Estimates, from a fitted model

For each compound: ML-estimated band gap [eV]; ML-estimated nanoindentation hardness [GPa]
CaAl0.6Ga1.4O4 | 5.33 6.8
C2/c Rb3LiSn2O6 | 3.73 3.22
SnH20Se2N8Cl4 | 3.23 0.66
Tl2PdI6 | 1.06 0.61
P4_2/mnm Ir0.7Sn0.3O2 | 0.98 15.1
TiSe1.8S0.2 | 0.07 1.47
CaSe0.08S0.92O4 | 7.21 2.36
Ta2Cu2.04Mg0.96O8 | 2.52 9.4